{"formula": "Pb5Hf2Ti3O15", "sg": "Pmm2", "xc": "ML-r2SCAN meta-GGA", "absolute infrared intensity of the most intense band [km/mol]": 6023}
{"formula": "Si6C2O2N", "sg": "C2/m", "xc": "ML-r2SCAN meta-GGA", "Debye sound velocity vD [km s⁻¹]": 5.9}